Rough figures, taken from calculations and perturbed at random

Task: estimate the approximate r2SCAN result for interstitial cobalt diffusion in SiGe (F-43m) (ordered zinc-blende, charge +1, unpaired electrons: 2).
Answer: migration barrier (in all three dimensions) 0.66 eV

Q: What does approximate HSE06 give for Zn(i)^0 in α-quartz SiO2?
A: The rate-limiting migration barrier (along [0 0 1]) is 0.09 eV.